Na2MgMnBr6 (space group R3) was studied in ML-r2SCAN+U+rVV10 shifted to the HSE06 gap, where its Abbe number equals 32.